# Neural-network predictions for real and hypothetical materials (not calculations)

Be1 Ni2 Si1 (space group Fm-3m, cubic) by ML-r²SCAN -> phonon-limited resistivity at 300 K 7.8 μΩ cm